Surrogate-model predictions for known or invented materials (not calculations).

At the ML-DFT-r2SCAN level, CaMg6Sc5MnZn in Imm2 shows a real part of the dielectric function at 633 nm of -6.4.
According to ML-r2SCAN shifted to the HSE06 gap + SOC, orthorhombic PbNa3Cl5 in Pnma has an Abbe number of 24.9.
At the ML-DFT-r2SCAN level, orthorhombic Sn5La2 in Cmmm shows a ħω_p (intraband, unscreened) of 3.71 eV.
At the ML-r2SCAN+rVV10 level, a (101)-oriented orthorhombic ordered YMg1.5Hg1.5AsP2 surface in Ama2 (from the bulk band edges) shows a conduction band minimum below the vacuum level of 3.56 eV.
At the ML-DFT-r2SCAN level, monoclinic Ni4Co8Y3B3 in Cm shows an average sound velocity of 3.42 km s⁻¹.
At the ML-DFT-r2SCAN level, monoclinic BeKH3 in P2_1/c shows an estimated min. direct gap of 5.02 eV.
According to ML-r2SCAN+U, CsNa2CeBr6 in P21 has a saturation magnetization of 0.028 T.
According to ML-r2SCAN+rVV10, tetragonal ordered CaSe0.5S0.5 in I-42d has a largest phonon band gap of 14 cm⁻¹.
According to ML-DFT-r2SCAN, orthorhombic SnGaSc in Fdd2 has an ε2^inter(1.5 eV) of 32.8.
At the ML-r2SCAN+rVV10 level, Zr6Ti2NiSe6 in Cmmm shows a 633 nm reflectance of 46.7 %.
According to ML-DFT-r2SCAN, Zr2Nb2C3 in C2/m has an ε2^inter(1 eV) of 28.3.
At the ML-r2SCAN+rVV10 level, orthorhombic Bi2BaTe4 in Cccm shows a DOS-weighted average phonon frequency ωav of 79 cm⁻¹.
At the ML-DFT-r2SCAN level, monoclinic KGeNbO5 in P2_1/c shows a polaronic electron mass of 3.59 mₑ.
At the ML-r2SCAN+U+rVV10 shifted to the HSE06 gap level, C2H7Cs2NO13V2 in P-1 shows a Δn (long-wavelength limit) of 0.123.
According to ML-DFT-r2SCAN, tetragonal NdP2IrRh4 in P4/nmm has an ε2^inter(1.5 eV) of 31.4.
According to ML-DFT-r2SCAN, rhombohedral MoNb2Ba4S12 in R3m has a mh* (∥ c) of 2.19 mₑ.